A fitted model's guesses for possibly hypothetical materials (not calculations).

Within ML-r2SCAN meta-GGA, Al$_{8}$Ti$_{9}$B$_{12}$ (0001) (P$\bar{3}$m1) is found to have an energy of oxygen adsorption with the regularized-restored SCAN (r²SCAN) functional of -1.7 eV. Within an ML model of the study of adsorption in HSE06+D4 (starting from r²SCAN's structures), RuCeH$_{5}$ (101) (Immm) is found to have a H* adsorption energy ΔE$_{ads}$ (hybrid DFT, HSE06+D4) of -0.3 eV. Within ML-RPBE, the (001) surface of ScRh5Ga7 (Imm2) is found to have an energy of adsorption of OOH (GGA-RPBE) of 2.8 eV. Ti$_{3}$MgLi$_{2}$O$_{8}$ (11$\bar{2}$0) (P6$_{3}$mc) was studied in an ML model of the study of adsorption in HSE06 (starting from r²SCAN's structures), where its Cl adsorption energy (HSE06) equals 0.5 eV.